Surrogate-model predictions

Mn interstitial with charge 0 in zinc-blende BAs was studied in surrogate r2SCAN, where its migration barrier equals 1.85 eV.

Mn_C bound to a nearest-neighbour C vacancy [-3] in 4H-SiC was studied in estimated r2SCAN, where its activation energy for migration equals 4.19 eV.